Estimated by a model fitted to DFT

{"compound": "monoclinic IGZO", "space_group": "P2/m", "system": "W_{Ga}–Cr_{i} pair, ordered alloy", "method": "ML-HSE06", "complex binding energy (energy cost of separating the pair) for W_{Ga}^{+} + Cr_{i}^{0} ⇌ (W_{Ga}–Cr_{i})^{+} [eV]": 0.57}
{"compound": "gallium arsenide", "system": "Hf_{Ga}–Na_{i} pair", "method": "ML-estimated HSE06", "remark": "shallow levels aren't counted", "transition level (2+/0) above Ev [eV]": 1.22}
{"compound": "monoclinic hafnium oxide", "system": "Y_{Hf}–Mn_{i} pair", "method": "surrogate HSE06", "complex binding energy (energy cost of separating the pair) for Y_{Hf}^{-} + Mn_{i}^{3+} ⇌ (Y_{Hf}–Mn_{i})^{2+} [eV]": 0.96}
{"compound": "diamond (carbon)", "system": "Fe_{i}–Mn_{i} pair", "method": "ML-HSE06", "complex binding energy (energy cost of separating the pair) for Fe_{i}^{-} + Mn_{i}^{0} ⇌ (Fe_{i}–Mn_{i})^{-} [eV]": 2.85}